yeah Co0.2Cr0.8C2S2N2 has an ML-estimated band gap of 2.72 eV

Sample: CdCu2B2Se6. Known ML-estimated static dielectric constant: 10.7.

By comparison, the ML-estimated modulus of compression of Te4RuBr5 is 11 GPa.

In contrast, GdH2IO5 has an ML-estimated band gap of 4.32 electron-volts.